formula	space group	system	method	result
KTbS2	R-3m, no. 166	-	ML-r2SCAN	effective LO phonon energy ħω_LO 36 meV
ScMnCoB2	I-4m2	-	ML-r2SCAN	spin polarization at the Fermi level 9 %
Cd3In2Se6	R3, no. 146	temp. 300 K	ML-r2SCAN+rVV10	κL,c 2.3 W/m-K
Sb(0001) on PbO(001) (litharge structure)	-	-	ML-r2SCAN+rVV10	film–substrate separation 3.4 Å
Ti3MoMn8	P1, no. 1	-	ML-r2SCAN	rms electron group velocity at EF 1.2 ×10⁵ m/s
TmNiAl2	Cmcm	-	ML-r2SCAN	figure of merit ρ0λ 17 ×10⁻¹⁶ Ω m²
LiInS2	I-42d, no. 122	-	ML-r2SCAN	Fröhlich coupling constant α for electrons 0.9
Cs2Sr3Mn3Cl14	C2/c, no. 15	-	ML-r2SCAN+U+rVV10 shifted to the HSE06 gap	refractive index at 589 nm 1.7